Machine-learning estimates, not calculations

{"compound": "indium gallium zinc oxide", "space_group": "#10", "system": "Nb diffusing interstitially, ordered crystalline, +5 charge state", "method": "ML-predicted r²SCAN", "migration barrier [eV]": 1.67}
{"compound": "aluminium nitride", "space_group": "#186", "system": "Fe diffusing interstitially, wurtzite, +3 charge state", "method": "surrogate r²SCAN", "migration barrier [eV]": 2.09}